Estimates for ideal, clean interfaces

Compound; Method; Remark; Work of separation [J m-2]
C2/m Pt3Si(11-1) on P42/mnm ZnF2(101); ML-estimated r2SCAN+rVV10; this method failed a lab check: work of separation; 1.04
Amm2 KNbO3(010)/I4/mmm SnF4(001) interface; ML-estimated r2SCAN+rVV10; -; 0.51
P42/n Nb3Si(100) on Pm-3m YbHg(100); ML-estimated r2SCAN+rVV10; -; 2.47
Pm-3m Ti3AlC(100) on P63/mmc Ho(10-10); ML-estimated r2SCAN+rVV10; -; 2.71
P-3m1 Ta2C(0001)/P63/mmc Ta4AlC3(0001) interface; ML-estimated r2SCAN+rVV10; -; 6.45
Fm-3m Cs2PtCl6(111) on P63mc InN(0001)A; ML-estimated r2SCAN+rVV10; -; 0.82
Fm-3m YB12(111)/Pm-3m YbIn(110) interface; ML-estimated r2SCAN+rVV10; -; 3.37
Mg(0001) on MoB(110); ML-estimated r2SCAN+rVV10; this method has passed no lab check, and failed one on pairs that react; 2.52